Output of a DFT surrogate (not calculations):

N3O2P2Sc (P21/c), native O interstitial (O_i)
functional: ML-HSE06
remark: further charges may be stable
transition level above valence band (+1/0): 0.90 eV